film of largely disordered Sr₃Al on a-Al₂O₃, with 2 interfacial O atoms per nm²
functional: ML-r²SCAN
remark: a learned potential made the glass; this method failed a lab check
effective work function: 3.10 eV